Predictions of a model fitted to DFT for known or invented materials (not first-principles results).

At the ML-DFT (r2SCAN) level, Mn₂SiS₄ (#62) shows a bulk modulus of 63 GPa.